Estimated by a model fitted to DFT

Ni(111) on a Nb-terminated Nb2AlC(0001) (211 MAX type) substrate
functional: ML-estimated r2SCAN+rVV10
remark: this method has passed no lab check, and failed one on pairs that react
reversible work per unit area to separate the interface into two free surfaces: 5.4 J m⁻²

cubic Ni3Si(100) on tetragonal BaO2(001)
functional: ML-estimated r2SCAN+rVV10
remark: this method failed a lab check: work of separation
work per unit area to separate the interface into two free surfaces: 3.5 J m⁻²

Fd-3m HfMo2(110) on I-42m Cu2ZnGeS4(110)
functional: ML-estimated r2SCAN+rVV10
remark: this method failed a lab check: work of separation
work per unit area to separate the interface into two free surfaces: 3 J m⁻²

orthorhombic HfSi(110) on trigonal Sc2C(01-11)
functional: ML-estimated r2SCAN+rVV10
work per unit area to separate the interface into two free surfaces: 2.5 J m⁻²